Estimated by a model fitted to DFT

Crystal; System; Functional; Migration barrier [eV]
4H-SiC; Nb–vacancy pair moving on the Si sublattice, doubly negative; ML-r²SCAN; 3.37